Task: estimate the ML-r2SCAN result for TcTlNaF₆ (P3̄1c, no. 163).
Answer: formation enthalpy -2.53 eV per atom